Machine-learning estimates, not calculations

| Formula | Functional | Remark | Work of separation [J/m²] |
|---|---|---|---|
| Ni3Sn4(001) (C2/m)/As2O5(100) (P2_12_12_1) | ML-predicted r2SCAN+rVV10 | this method failed a lab check: work of separation | 2.03 |
| Sr(001)/Mo2N(101) | ML-predicted r2SCAN+rVV10 | this method has passed no lab check, and failed one on pairs that react | 2.37 |
| R-3m AgInO2(01-12) on F-43m ThNiSn(100) | ML-predicted r2SCAN+rVV10 | - | 1.84 |
| FeNi3(110) (Pm-3m)/Cu2SiS3(010) (Cc) | ML-predicted r2SCAN+rVV10 | this method failed a lab check: work of separation | 2.75 |
| Pm-3m HoTl(100) on Fd-3m LiGa(111) | ML-predicted r2SCAN+rVV10 | - | 1.75 |
| Cu2HgSiS4(010) (Pmn2_1)/MgF2(110) (P4_2/mnm) | ML-predicted r2SCAN+rVV10 | - | 0.46 |
| Na(110) (Im-3m)/TbAs(100) (Fm-3m) | ML-predicted r2SCAN+rVV10 | - | 0.86 |
| TiRu(100) (Pm-3m)/Nb2B3(111) (Cmcm) | ML-predicted r2SCAN+rVV10 | - | 4.32 |
| Nb(110)/Pd2Si(10−11) | ML-predicted r2SCAN+rVV10 | this method has passed no lab check, and failed one on pairs that react | 3.46 |
| P4/mmm TiAlN2(110) [rock salt (100)] on Pnnm RuSb2(101) | ML-predicted r2SCAN+rVV10 | this method failed a lab check: work of separation | 1.5 |
| P4132 Ta3Al2C(110) on Pnma P2O5(100) | ML-predicted r2SCAN+rVV10 | this method failed a lab check: work of separation | 0.89 |
| Mo(100) (Im-3m)/FeSn(20-21) (P6/mmm) | ML-predicted r2SCAN+rVV10 | - | 3.51 |
| NdCd(100) (Pm-3m)/CuGaS2(110) (I-42d) | ML-predicted r2SCAN+rVV10 | this method failed a lab check: work of separation | 2.2 |
| YOF(0001) (R-3m)/Si(100) (Fd-3m) | ML-predicted r2SCAN+rVV10 | - | 0.68 |
| CrB4(101) (Pnnm)/Cu3Au(100) (Pm-3m) | ML-predicted r2SCAN+rVV10 | - | 3.79 |
| Pm-3m LuPd(100) on Pbcn W2C(010) | ML-predicted r2SCAN+rVV10 | - | 4.6 |
| SrSnO3(001) (Pnma)/PbF2(110) (Fm-3m) | ML-predicted r2SCAN+rVV10 | - | 0.97 |
| Ca(111) on C(001) (diamond structure) | ML-predicted r2SCAN+rVV10 | this method failed its lab check | 2.74 |
| Mg(0001) (P6_3/mmc)/Ta(111) (Im-3m) | ML-predicted r2SCAN+rVV10 | - | 2.55 |
| Fd-3m LaNi2(111) on Pm-3m Ti3AlN(111) | ML-predicted r2SCAN+rVV10 | - | 2.6 |
| Ti2AlC(0001) (P6_3/mmc)/Pt3Ge(211) (I4/mcm) | ML-predicted r2SCAN+rVV10 | - | 5.26 |
| SrGd2O4(001) (Pnma)/InOF(011) (Fddd) | ML-predicted r2SCAN+rVV10 | - | 1.59 |
| MgB2(10-11) (P6/mmm)/AuZn(100) (Pm-3m) | ML-predicted r2SCAN+rVV10 | - | 2.44 |
| P6/mmm ScB2(11-20) on Pm-3m TmAu(100) | ML-predicted r2SCAN+rVV10 | - | 3.07 |